ScYInI6 (space group P-31c); ML-r2SCAN+rVV10; electron effective mass: 2.51 m_e
V3Sb on CdSe(0001); ML-r2SCAN with HSE06 band edges (remark: this method failed a lab check); electron barrier: -0.35 eV